compound & space group & method & remark & result \\
\hline
FeTa on amorphous Al2O3 & - & ML-r2SCAN & a learned potential made the glass; this method failed a lab check & effective work function (EWF) 3.9 eV \\
Sr3Mn2Ga12Co8Sn6 & Cm & ML-HSE06 & - & predicted band gap E$_{g}$ 0.0 eV \\
amorphous Al45Y37Si18 oxynitride with 50% N & - & ML-r2SCAN+rVV10 & a learned potential made the glass & density 4.0 g cm⁻³ \\
Al2 Be2 Mo1 Nb1 Ni2 & No. 5 & ML-G0W0 with spin-orbit coupling & - & predicted band gap E$_{g}$ 0.5 eV \\
Br15 Cs2 K1 Na12 & No. 1 & ML-r2SCAN+rVV10 & - & effective hole mass 4 mₑ \\
Cr2 O7 Sn3 & No. 2 & ML-HSE06 & - & predicted band gap E$_{g}$ 1.9 eV \\
glassy AsSbS (atomic ratio As:Sb:S = 44:13:43) & - & ML-r2SCAN+rVV10 & a learned potential made the glass & formation energy per atom (E$_{form}$) 0.0 eV per atom \\
I41/amd Sn(100) on Fd-3m TiW(110) [bcc (110)] & - & ML-r2SCAN+rVV10 & this method failed a lab check & work of separation 3.0 J/m² \\